Calculated results with some random noise added

approximate HSE06 run on α-Al2O3, 1NN complex of a single La atom replacing Al with the C-on-O substitution (remark: C_O–La_Al(-2) has rearranged away from the named sites) finished: transition level above valence band (-1/-2) = 4.94 eV
approximate HSE06 run on wurtzite GaN (space group P63mc), C on N's site next to Mn on Ga's site finished: E(-1/-2) − E_VBM = 3.67 eV